A fitted model's guesses for possibly hypothetical materials (not simulated directly).

| Crystal | Theory | Density ρ [g/cm³] |
|---|---|---|
| amorphous Si18Ge7Te60Se15 | an ML model of a learned potential | 4.55 |
| Si11As30Te23Se36 glass | an ML model of a learned potential | 4.28 |
| (SiO2)0.925(Al2O3)0.075 glass | an ML model of a learned potential | 2.22 |
| amorphous Mg60Si33La7 oxynitride with 32% N | an ML model of a learned potential | 3.25 |
| Ge0.53Al0.47O1.035N0.487 glass | an ML model of a learned potential | 3.58 |
| amorphous Ge44Si16As7S28Se5 | an ML model of a learned potential | 3.59 |
| (Ta2O5)0.377(Al2O3)0.377(SiO2)0.246 glass | an ML model of a learned potential | 4.90 |
| Ge30Sb33Se37 glass | an ML model of a learned potential | 5.19 |
| Si0.61Al0.39O1.099N0.471 glass | an ML model of a learned potential | 2.71 |
| As57Te11Se19S13 glass | an ML model of a learned potential | 4.30 |
| amorphous As72Mg23Al5 oxynitride with 31% N | an ML model of a learned potential | 3.90 |
| Ge12Sb22Te66 glass | an ML model of a learned potential | 5.83 |
| (SiO2)0.587(La2O3)0.25(TiO2)0.163 glass | an ML model of a learned potential | 4.27 |
| (SiO2)0.693(Al2O3)0.183(Ga2O3)0.124 glass | an ML model of a learned potential | 2.63 |
| Si0.6Al0.3Ta0.1O1.051N0.566 glass | an ML model of a learned potential | 3.38 |
| (SiO2)0.895(Sc2O3)0.105 glass | an ML model of a learned potential | 2.38 |
| amorphous S45Sr39La8Sc8 oxide | an ML model of a learned potential | 3.93 |
| amorphous Si38S47Se15 | an ML model of a learned potential | 1.99 |
| (Ta2O5)0.447(SiO2)0.409(Y2O3)0.068(TiO2)0.076 glass | an ML model of a learned potential | 5.37 |
| amorphous Mg40Sb36Y24 oxynitride with 19% N | an ML model of a learned potential | 4.57 |
| Si4Sb10Te86 glass | an ML model of a learned potential | 5.79 |
| amorphous Sb22Ge14Se25Te39 | an ML model of a learned potential | 5.29 |
| Al0.39Si0.35Y0.26O1.482N0.129 glass | an ML model of a learned potential | 3.40 |
| amorphous As20Sb13S67 | an ML model of a learned potential | 3.19 |